Machine-learning estimates (not first-principles results)

Nd3CuO (Cmcm) by ML-DFT-r2SCAN => room-temperature resistivity 127 uOhm cm